Learned estimates of DFT results (not calculations):

Q: What does ML-r²SCAN with HSE06's shift give for non-crystalline SiLiTiBOx (Si:Li:Ti:B = 57:20:17:6) (remark: a learned potential made the glass; this method failed a lab check)?
A: The predicted Tauc gap is 4.7 eV.

Task: estimate the ML-r²SCAN with HSE06's shift result for non-crystalline Ge–P–Te–S (11 at.% Ge, 5 at.% P, 50 at.% Te and 34 at.% S) (remark: a learned potential made the glass; this method failed a lab check).
Answer: predicted Tauc gap 0.8 eV

Q: What does ML-r²SCAN with HSE06's shift give for non-crystalline AlZnOx (Al:Zn = 94:6) (remark: a learned potential made the glass; this method failed a lab check)?
A: The predicted Tauc gap is 5.1 eV.

Task: estimate the ML-r²SCAN with HSE06's shift result for non-crystalline AlHfZrOx (Al:Hf:Zr = 66:21:13) (remark: a learned potential made the glass; this method failed a lab check).
Answer: predicted Tauc gap 5.6 eV

Q: What does ML-r²SCAN with HSE06's shift give for amorphous Si79Hf21 oxynitride with 57% N (remark: a learned potential made the glass; this method failed a lab check)?
A: The predicted Tauc gap is 4.0 eV.

Task: estimate the ML-r²SCAN with HSE06's shift result for non-crystalline titanium silicon oxide (Ti0.85Si0.15O2) (remark: a learned potential made the glass; this method failed a lab check).
Answer: predicted Tauc gap 4.1 eV

Q: What does ML-r²SCAN with HSE06's shift give for non-crystalline Sn–Ge–Te (29 at.% Sn, 33 at.% Ge and 38 at.% Te) (remark: a learned potential made the glass; this method failed a lab check)?
A: The predicted Tauc gap is 0.3 eV.

Q: What does ML-r²SCAN with HSE06's shift give for non-crystalline Ge–B–Te–S (46 at.% Ge, 22 at.% B, 20 at.% Te and 12 at.% S) (remark: a learned potential made the glass; this method failed a lab check)?
A: The predicted Tauc gap is 0.8 eV.